Surrogate-model predictions

Crystal  Symmetry  System  Theory  Result
CuAu-I ordered InGaAs2  -  defect pair of Si substituting for In and Li substituting for In, ordered alloy structure  ML-estimated HSE06  binding energy (positive if they attract) (between neutral defects) 0.99 eV
monoclinic HfO2  P21/c  B on Hf's site next to Be on Hf's site  ML-HSE06  binding energy (positive if they attract) (Fermi level at the host's own trapped hole's level) 1.11 eV
diamond cubic Si  -  defect pair of a Si interstitial and N at an interstitial site  ML-HSE06  binding energy (positive if they attract) (N_i(-1) + Si_i(0) → N_i–Si_i(-1)) 2.8 eV
HfZrO4  No. 7  defect pair of Mn substituting for Zr and As substituting for Hf, ordered alloy structure  surrogate HSE06  binding energy (positive if they attract) (As_Hf(+1) + Mn_Zr(+2) → As_Hf–Mn_Zr(+3)) 0.19 eV
wurtzite GaN  -  defect pair of a N interstitial and Cd substituting for Ga  estimated HSE06  binding energy (positive if they attract) (Cd_Ga(-1) + N_i(0) → Cd_Ga–N_i(-1)) 0.18 eV
zinc-blende ZnSe  No. 216  defect pair of H at an interstitial site and P substituting for Zn  ML-predicted HSE06  binding energy (positive if they attract) (between neutral defects) 2.15 eV
m-ZrO2  -  defect pair of Cd substituting for Zr and Ba substituting for Zr  estimated HSE06  binding energy (positive if they attract) (Ba_Zr(0) + Cd_Zr(0) → Ba_Zr–Cd_Zr(0)) 1.24 eV
molybdenite (MoS2)  No. 194  defect pair of a Mo vacancy and Ni substituting for Mo  ML-estimated HSE06  binding energy (positive if they attract) (between neutral defects) 1.01 eV
3C-SiC  No. 216  defect pair of H at an interstitial site and S substituting for C  surrogate HSE06  binding energy (positive if they attract) (S_C(+2) + H_i(+1) → S_C–H_i(+3)) -0.88 eV